Estimates, from a fitted model

Columns: ML-estimated lattice parameter a [Å]; ML-estimated characteristic Debye temperature [K]; ML-estimated thermal conductivity [W/(cm K)]; ML-estimated melting temperature [K]; ML-estimated volume modulus [GPa]
KHoTe2 [R-3m] 4.465 187 0.0196 1594 30.5
Ba0.42Ni4Sb10.1Sn1.9 [No. 204] 10.19 255 0.119 1023 79
Au2S4Sr [No. 88] 7.86 194 0.0115 1053 48.7
PMnPd3.3Pt1.7 [No. 123] 3.731 255 0.195 1401 177
BrCl2CuH2O2Pb2 [No. 142] 9.30 176 0.0055 754 32.8
Ti2.708Mg1.232Fe0.048Zn0.012 [No. 194] 4.459 409 0.117 1371 83
Na2FeH6 [Fm-3m] 7.36 432 0.0267 693 25.0
ZnCoCuSi [F-43m] 5.737 415 0.223 1257 157
Ni0.98Te2Pd0.02 [P-3m1] 3.870 217 0.216 1100 54
Al2GaTb [No. 194] 5.269 355 0.304 1450 77